Rough figures, taken from calculations and perturbed at random

approximate HSE06 run on rhombohedral LaAlO3 [R-3c], complex of a F_O substitution and the La vacancy finished: complex binding energy for total charge 0 = 0.96 eV
approximate HSE06 run on wurtzite ZnO [P63mc], Al_Zn substitutional defect with S at a site normally held by O as its nearest neighbour finished: binding energy of the neutral pair = -0.26 eV
approximate HSE06 run on hexagonal GaN, In on Ga's site next to In on Ga's site finished: binding energy (positive if they attract) (In_Ga(0) + In_Ga(0) → In_Ga–In_Ga(0)) = -0.37 eV
approximate HSE06 run on rutile SnO2 [P42/mnm], N_O-Zn_Sn pair finished: binding energy (positive if they attract) (N_O(+2) + Zn_Sn(0) → N_O–Zn_Sn(+2)) = 4.94 eV
approximate HSE06 run on Hf0.5Zr0.5O2 in hafnia's polar orthorhombic form, with Hf and Zr in alternate (001) planes, Si substituting for Hf immediately neighbouring one N atom in place of a host O atom (remark: N_O–Si_Hf(+7) may not be converged; the host may rearrange around N_O(+7); N_O(+7) may not be converged) finished: binding energy with the Fermi level at the host's own trapped hole's level = 2.9 eV
approximate HSE06 run on alpha-Al2O3 [R-3c], complex of Mg substituting for Al and N substituting for O finished: binding energy (positive if they attract) (between neutral defects) = 1.31 eV
approximate HSE06 run on zinc-blende GaAs, N on As's site next to interstitial H finished: neutral binding energy = 1.77 eV
approximate HSE06 run on ferroelectric orthorhombic HfO2, complex of one Si atom in place of a host Hf atom and Al on the Hf sublattice at nearest-neighbour separation finished: neutral binding energy = 0.6 eV